Estimates for ideal, clean interfaces

P63/mmc Zn(0001) on I4/mmm NbGa3(001)
functional: ML-r2SCAN+rVV10
work of separation W_sep: 2.19 J/m2

InSe(0001) [R3m]/Ac2O3(0001) [P-3m1] interface
functional: ML-r2SCAN+rVV10
work of separation W_sep: 0.82 J/m2

Ni(001) on a Ca-terminated orthorhombic perovskite-structured CaTiO3(010) substrate
functional: ML-r2SCAN+rVV10
remark: this method failed a lab check: a work of adhesion's change between two substrates
work of separation W_sep: 1.39 J/m2

Im-3m Na(110) on F-43m ZnSe(100)
functional: ML-r2SCAN+rVV10
remark: this method failed a lab check: work of separation
work of separation W_sep: 0.79 J/m2

Si3N4(10-10) [P6_3/m]/PrBr3(10-10) [P6_3/m] interface
functional: ML-r2SCAN+rVV10
work of separation W_sep: 0.49 J/m2

NbIr3(100) [Pm-3m]/CuInTe2(001) [I-42d] interface
functional: ML-r2SCAN+rVV10
remark: this method failed a lab check: work of separation
work of separation W_sep: 3.05 J/m2

Fm-3m La(100) on Pm-3m YZn(111)
functional: ML-r2SCAN+rVV10
work of separation W_sep: 2.03 J/m2

ZrTe2(0001) [P-3m1]/TiB2(0001) [P6/mmm] interface
functional: ML-r2SCAN+rVV10
work of separation W_sep: 2.22 J/m2

ZrSi(010) [Cmcm]/CoGa(110) [Pm-3m] interface
functional: ML-r2SCAN+rVV10
work of separation W_sep: 2.88 J/m2

TiSi2(001) [Fddd]/CuAu3(111) [Pm-3m] interface
functional: ML-r2SCAN+rVV10
work of separation W_sep: 2.89 J/m2

YGa2(0001) [P6/mmm]/SrCuAs(11-20) [P6_3/mmc] interface
functional: ML-r2SCAN+rVV10
remark: this method failed a lab check: work of separation
work of separation W_sep: 1.93 J/m2

TiSi(001) [Pnma]/ZrO2(101) [P4_2/nmc] interface
functional: ML-r2SCAN+rVV10
remark: this method failed a lab check: work of separation
work of separation W_sep: 1.88 J/m2